Estimated by a model fitted to DFT

Q: What does ML-estimated HSE06 give for Y on Hf's site next to interstitial Co in monoclinic HfO2 [P21/c] (remark: shallow levels aren't counted)?
A: The donor level (+/0) above Ev is 3.03 eV.

Task: estimate the surrogate HSE06 result for a complex of a Ca-on-Ga substitution and a C-on-N substitution in α-gallium(III) nitride.
Answer: pairing energy for C_N⁰ + Ca_Ga⁰ -> (C_N–Ca_Ga)⁰ (> 0 is attractive) 0.76 eV

Task: estimate the ML-HSE06 result for Ag on Al's site next to F on O's site in alpha-Al2O3 [R-3c] (remark: shallow levels aren't counted).
Answer: double donor level (2+/+) above Ev 0.07 eV

Task: estimate the ML-predicted r2SCAN result for diffusion of the Ca_C-Vac_C complex in 3C-carborundum (2+ charge state).
Answer: migration barrier 5.13 eV

Q: What does surrogate HSE06 give for a complex of a Ba-on-Zr substitution and an Al-on-Zr substitution in monoclinic zirconium oxide [P2₁/c]?
A: The pairing energy for Al_Zr⁻ + Ba_Zr²⁻ -> (Al_Zr–Ba_Zr)³⁻ (> 0 is attractive) is 0.57 eV.

Q: What does estimated HSE06 give for a complex of a N-on-O substitution and a C-on-O substitution in monoclinic gallia?
A: The pairing energy for C_O³⁺ + N_O⁰ -> (C_O–N_O)³⁺ (> 0 is attractive) is 3.25 eV.

Q: What does ML-estimated HSE06 give for a complex of an interstitial Li atom and an interstitial Cl atom in diamond-cubic germanium [Fd3̄m] (remark: shallow levels aren't counted)?
A: The double donor level (2+/+) above Ev is 0.37 eV.